Estimated by a model fitted to DFT

{"formula": "Fm-3m Fe3Si(100) on Im-3m Cr(100)", "xc": "surrogate r2SCAN+rVV10", "ideal work of separation [J/m2]": 4.42}
{"formula": "tetragonal titanium trialuminide (001) covered by cubic PtSn2(110)", "xc": "surrogate r2SCAN+rVV10", "ideal work of separation [J/m2]": 2.34}
{"formula": "tetragonal ditantalum boride (001) covered by hexagonal yttrium diboride (11-20)", "xc": "surrogate r2SCAN+rVV10", "ideal work of separation [J/m2]": 3.63}
{"formula": "orthorhombic Pd7Se4(110) covered by hexagonal tungsten diboride (0001)", "xc": "surrogate r2SCAN+rVV10", "ideal work of separation [J/m2]": 4.12}